| Formula | Symmetry | System | Functional | Remark | Result |
|---|---|---|---|---|---|
| interface of β-(Al0.375Ga0.625)2O3 with β-ScGaO3 on a (010) β-Al0.25Ga1.75O3 substrate | - | - | an ML model of a dielectric-dependent hybrid + SOC | this method failed a lab check | conduction band discontinuity ΔEc (positive if higher in β-ScGaO3) 0.4 eV |
| interface of LaYO3 with AgTa0.5Nb0.5O3 on a (001) CaZr0.5Ge0.5O3 substrate | - | - | an ML model of a dielectric-dependent hybrid + SOC | this method failed a lab check | conduction band discontinuity ΔEc (positive if higher in AgTa0.5Nb0.5O3) -3.5 eV |
| gallium-arsenic-selenium glass (55 at.% Ga, 20 at.% As and 25 at.% Se) | - | - | ML-r2SCAN meta-GGA | a learned potential made the glass | zero-frequency dielectric constant 17 |
| AuRhTa2(112) | Pmmm, #47 | - | ML-r2SCAN meta-GGA | - | electron work function 4.6 eV |
| Ta6C5(10-10) | P3_112, #151 | - | ML-RPBE | - | RPBE ΔE_ads(*H) -0.9 eV |
| Ga3Ti5(10-12) | P6_3/mcm, #193 | - | ML-DFT-LDA | - | electron work function 4.4 eV |
| Zn2SiO4 | Pnma, #62 | point defect F_O | ML-HSE06 hybrid DFT | further charges may be stable | ε(1+/0) − Ev 4.6 eV |
| TiHf7C2N6(120) | Cmmm, #65 | - | ML-r2SCAN meta-GGA | - | surface energy σ 1.7 J/m^2 |
| IrCuO4(010) | Cmmm, #65 | - | ML-r2SCAN meta-GGA | - | E_ads(H) from r2SCAN -1.8 eV |
| Zn2Pb3Se6 | Fddd, #70 | - | ML-r2SCAN+rVV10 | without LO-TO splitting | maximum zone-center phonon frequency (no LO-TO splitting) 220 1/cm |
| Tc2ZnO8(10-12) | P-3m1, #164 | - | ML-r2SCAN meta-GGA | - | ionization potential 8.7 eV |
| PtAsS | P213 | (100) surface | ML-r2SCAN+rVV10 | - | electron work function 5.1 eV |
| Ir | I4/mmm | dilute P solute | ML-r2SCAN meta-GGA | - | ΔH_sol (elemental solute reference) 1.2 eV |
| Al17.4Hf8Ti6.5Zr4.3O63.8 glass | - | - | ML-r2SCAN+rVV10 | a learned potential made the glass | Young's modulus 147 GPa |
| aluminum-germanium-arsenic-tellurium glass (13 at.% Al, 14 at.% Ge, 29 at.% As and 44 at.% Te) | - | - | ML-r2SCAN meta-GGA | a learned potential made the glass | zero-frequency dielectric constant 18 |
| Y(NO3)3 | P21/c | (010) surface | ML-r2SCAN meta-GGA | - | ionization potential 8.4 eV |